A fitted model's guesses for materials that may not exist (not calculations)

formula  symmetry  system  functional  remark  result
Na2Te2SrBi2  R-3m  -  ML-r2SCAN+rVV10  -  bulk modulus 26 GPa
Li2CaI4  C2/m  -  ML-r2SCAN  without LO-TO splitting  top optical phonon 290 cm-1
Nb3NiB4  P-6m2  -  ML-r2SCAN  -  shear modulus 170 GPa
Ta2CuO6  P21/c  Cu and Ta on each other's sites, charge: 0  ML-r2SCAN  -  energy to exchange two nearby atoms 1.7 eV
Be15Cu8Ta6  Fm-3m  (110) surface plane  ML-r2SCAN  -  work function 4.6 eV
HgGeF6  P-1  (001) surface plane, from the bulk band edges  ML-HSE06  -  ionization energy 10.9 eV
amorphous cobalt-zirconium-silicon (50 at.% Co, 13 at.% Zr and 37 at.% Si)  -  -  ML-r2SCAN  a learned potential made the glass  density 6.9 g/cm³
Sr3GeTe4  R3m  neutral Te vacancy, Te-rich  ML-r2SCAN+rVV10  -  defect formation energy 3.3 eV
Pt3Pb/a-SiO2 gate stack  -  -  ML-r2SCAN  a learned potential made the glass  unrelaxed work of separation 0.2 J/m²
Pb2RuNb2Li  I4/mcm  -  ML-r2SCAN  -  plasma frequency 3.3 eV
ordered Ca0.5Ba0.5Te  R-3m  -  ML-r2SCAN and r2SCAN+rVV10  -  static permittivity 12
amorphous Al89Li11 oxide  -  -  ML-r2SCAN+rVV10  a learned potential made the glass  formation energy -3.2 eV/atom
AgCuTi  P4/nmm  (001) surface plane  ML-RPBE  -  adsorption energy of H by RPBE 0.4 eV
AgZnInSe3  Cm  N on Se's site  ML-DD-RSH-CAM  further charges may be stable  transition level above valence band (0/-1) 0.1 eV
Al3GdO6  Cc  -  ML-r2SCAN, with HSE06's ε∞  -  static permittivity 13
largely disordered Be3Pt/a-SiO2 gate stack  -  -  ML-r2SCAN  a learned potential made the glass  unrelaxed work of separation 2.1 J/m²